All values below are estimates from a machine-learned model of what the named method would give, not calculations or measurements. Some random noise has been added.

Applied to the NiAl(110)-on-Si-ended Ti3SiC2(0001) (312 MAX structure) interface carrying 1.3e15 B atoms per square centimetre (remark: this method has passed no lab check, and failed one on pairs that react), ML-r2SCAN+rVV10 gives the relaxed work of separation (impurity left on the energetically preferred surface) as 2.0 J/m².
Q: What is the ML-r2SCAN film-substrate work of separation (including relaxation, with the impurity remaining on the surface where it is more stable) for the Ni(001)/lithium niobate-type LiTaO3(11-20) stack with 8.6e14 F atoms per square centimetre between the layers (remark: not checked against measurements)? A: about 1.25 J/m2.
In the ML-r2SCAN description of rock salt-type MgO(001) covered first with S at a dose of 1.9e14 cm^-2 and then with CoAl(110) (remark: not checked against measurements), the relaxed work of separation (cost per unit area of detaching the film, with the impurity on the more favourable face) is 0.0 J/m².
The ML-r2SCAN+rVV10 result for the relaxed work of separation (cost per unit area of detaching the film, with the impurity on the more favourable face) of an interface holding N at a coverage of 3.50 ML between La(111) and B-ended Ta2B(001) (CuAl2 structure) (remark: this method has passed no lab check, and failed one on pairs that react) is about 2.5 J/m².
The interfacial work of separation (both surfaces relaxed, impurity retained by the one that binds it more strongly) that ML-r2SCAN+rVV10 assigns to the Au(001)/CrB-type VB(111) stack with an amount of H equivalent to 1/2 ML between the layers (remark: this method has passed no lab check, and failed one on pairs that react) is 2.42 J/m2.
With the ML-r2SCAN functional, the relaxed separation work (lower of the values for leaving the impurity on the film or on the substrate) for the Mo(110)/TaN-ended Ta2N(11-21) (ε-Fe2N structure) boundary decorated with a sheet density of 2.9e14 N atoms per cm² (remark: not checked against measurements) works out to about 3.52 J/m2.
At the ML-r2SCAN+rVV10 level, the work of separation (relaxed, with the impurity staying on whichever surface gives the lower energy) for an overlayer of Sn(100) on MoO2(100) (tugarinovite structure) with 4.6 atoms of F per square nanometre at the buried interface (remark: this method has passed no lab check, and failed one on pairs that react) is 0.52 J/m².
Checked the ML-r2SCAN work of separation (relaxed separated slabs minus the joined interface, per unit area, with the impurity on its preferred side) for the Ni(001)/lithium niobate-type LiTaO3(11-20) junction incorporating O at an areal density of 9.8 nm^-2 (remark: not checked against measurements) and got 0.7 J/m2.
With ML-r2SCAN+rVV10, the work of separation (relaxed separated slabs minus the joined interface, per unit area, with the impurity on its preferred side) for Ru(0001) in contact with zircon-type YVO4(100) across an interface containing 3/4 ML of Mn (remark: this method failed a lab check: a work of adhesion's change between two substrates) is 1.7 J/m².
The short answer is that the ML-r2SCAN relaxed separation work for the Ni(111)/LiTaO3(11-20) (lithium niobate structure) junction incorporating H at an areal density of 11.1 nm^-2 (remark: not checked against measurements) is about 0.3 J/m².
Note on Sn(100) on MoB2(10-14) (rhombohedral MoB2 structure) with 2.1 F atoms per square nanometre between them (remark: this method has passed no lab check, and failed one on pairs that react): relaxed separation work with ML-r2SCAN+rVV10 is 1.3 J/m².
Q: What is the ML-r2SCAN work of separation (relaxed separated slabs minus the joined interface, per unit area, with the impurity on its preferred side) for In(101) on X1 oxyorthosilicate-type La2SiO5(-101) with 0.93 ML of O between them (remark: not checked against measurements)? A: 0.7 J/m2.
Method: ML-r2SCAN+rVV10; property: relaxed separation work; structure: Sr(001) on ZrN(110) (rock salt structure) with Si at 1.57 monolayer coverage where the two meet (remark: this method has passed no lab check, and failed one on pairs that react); value: about 2.1 J/m2.
At the ML-r2SCAN+rVV10 level, the work of separation (relaxed, with the impurity staying on whichever surface gives the lower energy) for CuZn(110) on rock salt-type ZrN(001) with 0.56 ML of H between them (remark: this method has passed no lab check, and failed one on pairs that react) is about 1.5 J/m2.
If ML-r2SCAN is used for a film of Al3Sc(111) on rutile-type IrO2(110) with a sheet density of 6.7e14 Cl atoms per cm² at the interface (remark: not checked against measurements), the resulting film-substrate work of separation (including relaxation, with the impurity remaining on the surface where it is more stable) is 2.3 J/m².
For a layer of RuAl(110) on a substrate of B-ended ZrB2(0001) (aluminium diboride structure) with S at 0.75 monolayer coverage sandwiched between them (remark: not checked against measurements), ML-r2SCAN gives the interfacial work of separation as 0.8 J/m2.
